Estimates, from a fitted model

For each compound: ML-estimated formation enthalpy [eV/at.]; ML-estimated highest phonon frequency [cm⁻¹]; ML-estimated modulus of compression [GPa]; ML-estimated Debye θ [K]
TmH3, -0.63 1528 91 426
HoSeF, -3.13 343 71 274
SbTeCl, -0.45 224 26.3 163
Na$_{4}$B$_{6}$O$_{11}$, -2.57 1566 40.7 457
Tl$_{3}$LiTe$_{2}$, -0.46 225 22.1 112
BiH$_{3}$, 0.28 2408 13.4 147
Fe$_{3}$Ge$_{2}$, -0.13 313 135 373
CuNiO$_{3}$, -0.82 629 143 460
Mg$_{2}$N$_{3}$, -0.37 1472 87 615
Ge$_{2}$Se$_{3}$, -0.34 321 21.0 171
Co$_{3}$O, -0.46 451 174 396
ReSb, 0.07 218 134 248
DyNCl, -2.07 791 62 273
Mo$_{2}$N$_{3}$, -0.33 820 308 631
Ba17Al12, -0.22 227 20.0 160
Cs2NiHgBr6, -1.24 237 20.3 126
ZnF, -1.87 378 60 287
Ag$_{3}$P, 0.03 259 81 203
RuBi$_{4}$, 0.04 169 52 137
BaBr$_{2}$H$_{12}$O$_{6}$, -1.27 3417 21.2 261
GdAu$_{3}$, -0.62 153 107 169
C2SeAs2, 0.64 1456 10.4 149
tetragonal NiH$_{2}$ (P4$_{2}$/mnm, no. 136), 0.00 1251 143 599
AgH, 0.19 1050 55 233